Machine-learning estimates, not calculations

SiC, Ta_Si with a neighbouring V_Si in the -1 charge state, 3C | ML-r2SCAN | migration barrier: 4.1 eV